formula; space group; method; estimated band gap [eV]
Ba6MgPd2Mo3S18; I4/mmm; ML-DFT-HSE06; 1.5
Ra3MgTaNbO9; P3m1; an ML model of an optimally tuned hybrid with spin-orbit coupling; 5.1
SiSF2; Pnna; ML-DFT-HSE06; 5.5
KLiSrBr4; Cm; ML-DFT-HSE06; 5.5
Pb4Al6O12(SO4); P-1; ML-DFT-HSE06; 4.2
AuInSn; Cmcm; ML-DFT-HSE06; 0.0
C4H8AgNO3S2; P21/c; ML-DFT-HSE06; 4.0
Hf4GeC2; Cmcm; ML-DFT-HSE06; 0.0
ZnBi3As3Te; Pmn21; ML-HSEsol; 0.1
Rb2K2Ba5O7; P312; ML-DFT-HSE06; 2.9
Ba2CaNi2PbO8; C2/m; ML-DFT-HSE06; 1.7
Sr2Mg2P2O; P1; ML-GW (G₀W₀@r2SCAN); 2.9
Pt2ScTe2; Ibam; ML-DFT-HSE06; 0.0
KSbTeSe; Pbcm; ML-DFT-HSE06; 1.4
Li3Zr4ScSi4Rh4; F-43m; ML-DFT-HSE06; 1.6
Cd16PbHf7O32; P4/mmm; ML-PBE0; 3.2